## NiAl(110) on SnO2(100) (rutile structure)
ML-r2SCAN+rVV10 results
remark: this method failed a lab check
work of adhesion Wad (at most 2γ_metal): 1.83 J/m²

## antifluorite-structured Na2O(111)–CuAu(101) interface
ML-r2SCAN+rVV10 results
remark: this method failed a lab check
work of adhesion Wad (at most 2γ_metal): 0.59 J/m²

## Ti-terminated 211 MAX-structured Ti2AlC(0001)–Rh(111) interface
ML-r2SCAN+rVV10 results
remark: this method failed a lab check
work of adhesion Wad (at most 2γ_metal): 5.5 J/m²

## rhombohedral perovskite-structured LaAlO3(11−20)–Bi(0001) interface
ML-r2SCAN+rVV10 results
remark: this method failed a lab check
work of adhesion Wad (at most 2γ_metal): 0.394 J/m²